A machine-learned model estimated all of the following values to approximate the stated functional; they are not calculations or measurements. Some random noise has been added.

With exchange and correlation described by estimated r2SCAN, the interfacial segregation energy for Ge on a host lattice site at the boundary between Si(111) and a film of Mo3Ge (remark: an idealized interface) is -0.18 eV.
The estimated r2SCAN number for the segregation energy per atom (most stable interface position minus a position inside the semiconductor) of Ga on the Si sublattice sitting between the BaGe film and the Si(111) surface (remark: an idealized interface) is -0.81 eV.
Method: estimated r2SCAN; property: work of separation (relaxed, with the impurity staying on whichever surface gives the lower energy); structure: Co(0001) on spinel-type MgGa2O4(001) with 5.8 atoms/nm² of Mg where the two meet (remark: not checked against measurements); value: about 1.72 J/m2.
Evaluating the total vacancy-dopant binding energy for a vacancy with two C and one Be on neighbouring lattice sites in silicon (remark: all defects neutral) with estimated HSE06 gives about 2.2 eV.
Based on estimated HSE06, the pairing energy (isolated neutral defects minus neutral pair, positive if bound) for a substitutional Ti atom and the Mn interstitial in adjacent positions in the Ge (Fd-3m) lattice is estimated at 2.9 eV.
The work of separation (relaxed, with the impurity staying on whichever surface gives the lower energy) obtained with estimated r2SCAN for the Pt(001)/zircon-type HfSiO4(100) boundary decorated with 12.8 atoms of B per square nanometre (remark: not checked against measurements) is 0.8 J/m².
In the estimated r2SCAN description of the Al(111)/C49-type TiSi2(010) interface with 5.6 O atoms per square nanometre (remark: not checked against measurements), the relaxed separation work (lower of the values for leaving the impurity on the film or on the substrate) is 1.2 J/m2.
For substitutional Zr with Zr at a site normally held by Si as its nearest neighbour in silicon, the estimated HSE06 binding energy (energy released when two neutral defects form a neutral pair) is 2.14 eV.
With estimated HSE06, the pair stabilization energy (energy saved by combining two neutral defects into a neutral complex) for the Se-on-Ge substitution and P at a site normally held by Ge in adjacent positions in the SiGe lattice is 0.4 eV.
The predicted pairing energy (isolated neutral defects minus neutral pair, positive if bound) for the nearest-neighbour configuration of one Cl atom in an interstitial position and the C_Si substitutional defect in Si, using estimated HSE06, is 0.25 eV.
